Compound & Symmetry & Theory & Total DOS at the Fermi energy calculated with SOC [per eV per atom] \\
\hline
tetragonal Mg4LaPt5 & P4/mmm & ML-DFT-r2SCAN & 0.311 \\
Y2WPt & P4/mmm & ML-DFT-r2SCAN & 0.70 \\
cubic SnSb3 & Im-3m & ML-DFT-r2SCAN & 0.452 \\
ScMgAu6 & C2/m & ML-DFT-r2SCAN & 0.364 \\
tetragonal Ti9Ga2Rh6Au3 & P4/mmm & ML-DFT-r2SCAN & 0.66 \\
tetragonal SrIn9Sn2 & I41/amd & ML-DFT-r2SCAN & 0.461 \\
orthorhombic RuAuPt & Pmmn & ML-DFT-r2SCAN & 0.83 \\
monoclinic Eu6Zr3Pd3N2 & Pm & ML-DFT-r2SCAN & 1.11 \\
orthorhombic Ti4CuN & Cmcm & ML-DFT-r2SCAN & 0.638 \\
orthorhombic CaAgAu2 & C222 & ML-DFT-r2SCAN & 0.295 \\
ErCrCoSi2 & P4/nmm & ML-DFT-r2SCAN & 0.377 \\
hexagonal Ta9Ag3Zn5 & P-62m & ML-DFT-r2SCAN & 0.623 \\